## Tm2SbN (P63/mmc, hexagonal)
ML-r2SCAN+rVV10 results
shear modulus: 52 GPa